Machine-learning estimates, not calculations

1. tetragonal SrTiO3 in I4/mcm, Li_Sr-Nb_Ti pair: surrogate HSE06 energy released by the reaction Li_Sr(-1) + Nb_Ti(+1) → Li_Sr–Nb_Ti(0) 0 eV
2. α-quartz SiO2 in P3221, F on the O sublattice and C at an interstitial site on neighbouring sites: ML-predicted HSE06 binding energy (Fermi level at mid-gap) 1.94 eV
3. monoclinic ZrO2, Ti_Zr substitutional defect as a nearest neighbour of an extra C atom between lattice sites: ML-estimated HSE06 association energy for Ti_Zr(-1) + C_i(-2) → Ti_Zr–C_i(-3) 0.08 eV
4. monoclinic HfO2, Nb on Hf's site next to interstitial F: ML-predicted HSE06 binding energy (positive if they attract) (between neutral defects) 2.83 eV
5. C in Fd-3m, substitutional Sn on the C sublattice next to a Ni interstitial: ML-HSE06 pair binding energy (Sn_C(0) + Ni_i(0) → Sn_C–Ni_i(0)) 0.55 eV
6. zircon-type HfSiO4, P replacing a Si atom paired with W replacing a Hf atom: ML-estimated HSE06 binding energy for P_Si(-1) + W_Hf(0) → P_Si–W_Hf(-1) 0.94 eV
7. rutile GeO2, nearest-neighbor pair of a Si_Ge substitution and silver on the germanium site: ML-estimated HSE06 fixed-charge binding energy (q = -3) 0.2 eV
8. Si2N2O in Cmc21, B_Si substitutional defect with Te substituting for O as its nearest neighbour: ML-HSE06 binding energy evaluated at mid-gap 0.97 eV